Estimates, from a fitted model

For each compound: ML-estimated forbidden gap [eV]; ML-estimated thermal expansion coefficient [10⁻⁶/K]; ML-estimated point of fusion [K]; ML-estimated highest phonon frequency [cm⁻¹]; ML-estimated Debye temperature θ_D [kelvins]
Y3In8P6As5: 1.02, 7.9, 1320, 318, 268
Rb3GaAs2 (rubidium gallium arsenide): 1.10, 28.6, 933, 264, 153
Be0.3Ca0.7O (beryllium calcium oxide): 6.65, 11.2, 2121, 820, 629
P0.4Ta1.6Tl4S11: 1.79, 22.1, 867, 543, 149
Rb2TeTiSe6 (Pnn2): 1.34, 26.3, 854, 315, 168
Ba2DyTaO6: 4.41, 7.0, 2884, 818, 422
CaS3: 2.41, 15.7, 1017, 497, 323
RbPPd2S5: 2.09, 21.7, 955, 620, 183